Wherever a method is named below, the value is a machine-learned estimate of what it would give, not a calculation or measurement. Some random noise has been added.

In the surrogate DFT-HSE06 description of the Ge2ZnV cluster in diamond cubic Si (Fd-3m) (remark: all defects neutral), the overall binding energy is 2.8 eV.
Question: For the Ni_{i}-Li_{Si} complex in zinc-blende Si0.5Ge0.5 (F-43m, No. 216, ordered alloy phase), what is the complex binding energy for neutral defects (isolated defects minus complex) in surrogate DFT-HSE06? Answer: 1.95 eV.
Result for a monovacancy with one S and three C substituted in its first shell in diamond cubic Si, surrogate DFT-HSE06 level, overall cluster binding energy (all species neutral, positive when more stable than the fully separated parts): 4.7 eV.
The entry for Pd_{Ge}-Hf_{i} in zincblende SiGe (an ordered alloy) records the surrogate DFT-HSE06 binding energy for neutral pair from neutral constituents (> 0 is attractive) as 2.16 eV.
For a vacancy whose nearest neighbours include three Te and one Ga in diamond cubic Si (Fd-3m) (remark: all defects neutral), we find the surrogate DFT-HSE06 total binding energy to be 9.71 eV.
What does surrogate DFT-HSE06 give for the binding energy of the added interstitial of diamond cubic Si (Fd-3m) containing an extra Ru atom between lattice sites attached to the Sn2V cluster (remark: all defects neutral)? 2.44 eV.
[surrogate DFT-HSE06] The capture energy (drop in energy on adding one neutral interstitial to the neutral cluster) for Zn at an interstitial site added to a vacancy whose nearest neighbours include four Sb in diamond cubic Si (Fd-3m) is 2.8 eV.
